Estimates for ideal, clean interfaces

According to ML-estimated r²SCAN+rVV10, cubic CuI (110) deposited on rhombohedral Al2O3 (0001) has an ideal work of separation of 0.4 J m-2.
At the ML-estimated r²SCAN+rVV10 level, the MgCO3 (10−14) (calcite type)–Ru (0001) interface (remark: this method failed a lab check: a work of adhesion's change between two substrates) shows an ideal work of separation of 0.7 J m-2.
At the ML-estimated r²SCAN+rVV10 level, Pmmn Cu3Sn(021) on Pnma Co2Si(101) shows an ideal work of separation of 3.2 J m-2.
At the ML-estimated r²SCAN+rVV10 level, cubic Ca (111) deposited on rhombohedral MoB2 (10-11) shows an ideal work of separation of 3.1 J m-2.